Estimated by a model fitted to DFT

Calculations on I4/mcm Hf2Si(001) on P42/mnm RuO2(100) with ML-r2SCAN+rVV10 yield an interfacial work of separation of 5.6 J m⁻².